Estimated by a model fitted to DFT

We ran ML-predicted DFT-r2SCAN on vanadium hopping between interstitial positions in rutile GeO2 (2+ charge state) and found that its migration barrier is 1.14 eV.

We ran ML-predicted DFT-HSE06 on phosphorus hopping between interstitial positions in corundum Al2O3 (1+ charge state) and found that its migration barrier is 1.83 eV.

When bismuth hopping between interstitial positions in fluorite-type CaF2 (1+ charge state) is calculated with ML-predicted DFT-HSE06, the migration barrier is 1.29 eV.

We ran estimated DFT-HSE06 on Sc(C)–Au(C) in 4H-SiC and found that its binding energy (positive if they attract) (Au_C(0) + Sc_C(+1) → Au_C–Sc_C(+1)) is 1.55 eV.

We ran estimated DFT-r2SCAN on V(Zr)-mediated Zn(Zr) diffusion in tetragonal ZrO2 (6- charge state) and found that its migration barrier is 2.45 eV.

We ran ML-predicted DFT-HSE06 on Li(i)–Mg(In) in bixbyite In2O3 (Ia-3) and found that its binding energy (positive if they attract) (Mg_In(-1) + Li_i(+1) → Mg_In–Li_i(0)) is 0.64 eV.

When Sn(Hf)–Be(Hf) in monoclinic HfO2 (P2_1/c) is calculated with surrogate DFT-HSE06 (remark: shallow levels aren't counted), the transition level above valence band (-2/-4) is 4.74 eV.

When H(i)–Cl(As) in Al1 As1 is calculated with surrogate DFT-HSE06 (remark: shallow levels aren't counted), the transition level above valence band (0/-1) is 1.86 eV.

When Cr migration by the interstitial mechanism in SnO (P4/nmm) (tetragonal, charge +2) is calculated with ML-estimated DFT-HSE06, the migration barrier is 0.72 eV.

We ran ML-DFT-HSE06 on K(i)–F(i) in zinc-blende Si0.5Ge0.5 (F-43m) (ordered arrangement of the alloy atoms) and found that its binding energy (positive if they attract) (between neutral defects) is 1.69 eV.

When V(Hf)–La(Hf) in hafnon (HfSiO4) is calculated with ML-predicted DFT-HSE06, the binding energy (positive if they attract) (La_Hf(-1) + v_Hf(-2) → La_Hf–v_Hf(-3)) is 0.03 eV.

We ran ML-predicted DFT-HSE06 on sulfur hopping between interstitial positions in Ga1 Sb1 (2- charge state) and found that its migration barrier is 1.2 eV.

When Na(i)–Ga(i) in monoclinic Ga2O3 is calculated with ML-predicted DFT-HSE06 (remark: shallow levels aren't counted), the transition level above valence band (+2/0) is 4.14 eV.

We ran ML-estimated DFT-HSE06 on Mg(Si)–F(N) in N2 O1 Si2 (Cmc2_1) (remark: shallow levels aren't counted) and found that its transition level above valence band (0/-2) is 4.36 eV.

We ran ML-predicted DFT-HSE06 on Ti(Si)–Sn(Si) in β-Si3N4 and found that its binding energy (positive if they attract) (Fermi level at the valence band's top) is -0.02 eV.

When S on O's site next to interstitial Na in wurtzite BeO (P63mc) is calculated with estimated DFT-HSE06 (remark: shallow levels aren't counted), the transition level above valence band (+3/+2) is 0.34 eV.

When C on O's site next to F on O's site in MgO (Fm-3m) is calculated with ML-DFT-HSE06 (remark: shallow levels aren't counted), the transition level above valence band (+1/0) is 2.98 eV.

We ran estimated DFT-HSE06 on bromine hopping between interstitial positions in bixbyite Sc2O3 (1+ charge state) and found that its migration barrier is 1.62 eV.

When F(S)–Cl(S) in 2H-MoS2 is calculated with ML-DFT-HSE06, the binding energy (positive if they attract) (Cl_S(0) + F_S(0) → Cl_S–F_S(0)) is 0.49 eV.

When Si(Ti)–Al(Ti) in tetragonal SrTiO3 (I4/mcm) is calculated with estimated DFT-HSE06, the binding energy (positive if they attract) (between neutral defects) is 0.09 eV.

We ran ML-estimated DFT-HSE06 on N(i)–Ga(Si) in low quartz (SiO2) (remark: shallow levels aren't counted) and found that its transition level above valence band (+2/+1) is 0.28 eV.

We ran ML-DFT-HSE06 on Mo(W)–C(Se) in 2H-WSe2 and found that its binding energy (positive if they attract) (C_Se(0) + Mo_W(0) → C_Se–Mo_W(0)) is -0.05 eV.

We ran estimated DFT-HSE06 on V(N)–Mg(Ga) in Ga1 N1 and found that its binding energy (positive if they attract) (Mg_Ga(-1) + v_N(+3) → Mg_Ga–v_N(+2)) is 1.63 eV.

When Ga on Al's site next to Si on N's site in wurtzite AlN (P63mc) is calculated with ML-estimated DFT-HSE06, the binding energy (positive if they attract) (Fermi level at mid-gap) is 0.38 eV.